Estimates for ideal, clean interfaces

Pmn21 WTe2(001) on Cmce LaOS(110) by ML-predicted r2SCAN+rVV10 (remark: this method failed a lab check: work of separation) => work of separation 0.47 J/m²
CaMoO4(112)/Mo(110) interface by ML-predicted r2SCAN+rVV10 (remark: this method failed a lab check: a work of adhesion's change between two substrates) => work of separation 1.38 J/m²